Surrogate-model predictions

At the estimated HSE06 level, the Y_Ga-Zn_Ga pair in β-Ga2O3 (remark: shallow levels aren't counted) shows a +1/0 charge-state transition energy above the VBM of 0.67 eV.